Estimates, from a fitted model

# ML-estimated band gap [eV]; ML-estimated atomic volume [Å³/atom]; ML-estimated highest optical phonon frequency [cm-1]
SnLa₂SO₄: 2.94, 16.71, 623
YNiSb₀.₆P₀.₄: 0.35, 19.26, 281
CuSb₀.₉₄Sc₀.₀₆S₂: 1.36, 20.6, 351
orthorhombic HgZnGeTe₄ (Ama2, no. 40): 0.87, 30.5, 231
Cs₂Co₃P₄O₁₄: 4.04, 15.11, 1197
Be₀.₉Ni₀.₁Te: 1.46, 21.8, 521
Cs0.85Na0.15F: 9.36, 24.7, 227
Ta₁.₂V₀.₈WO₈: 2.98, 16.47, 1081
ScTaSr₀.₁Ba₁.₉O₆: 4.41, 13.98, 814
Sn₀.₁₅Ge₀.₈₅Te: 0.60, 28.0, 153
Nb₀.₁Mo₀.₉S₂: 1.65, 17.71, 470
Ba₀.₆Sr₀.₄Br₂: 6.13, 33.9, 148
Lu0.14Ho0.86VO4 (I41/amd): 3.73, 13.21, 896
V₂TbLaO₈: 3.39, 14.14, 892
Cs₂NaFe₀.₇Ni₀.₃Cl₆: 2.30, 27.6, 297
YbP6: 0.54, 19.32, 519
La₂Se₀.₁₅O₂.₈₅: 4.70, 17.70, 516
Zn₀.₃₆Ba₀.₆₄Se: 2.74, 29.5, 216
Cu₀.₀₈Cd₀.₉₂Cr₂S₄: 1.58, 19.01, 395
OsNbCa₂O₆: 0.72, 11.83, 783
Be0.96Cu0.04Br2 (Ibam): 3.48, 26.7, 604
NdAu₄Se₄: 0.98, 23.4, 204
Ba2ZnTe1.2Se1.8: 2.32, 31.9, 208
AgIn₀.₄₆Ga₀.₅₄Te₂: 1.14, 31.1, 201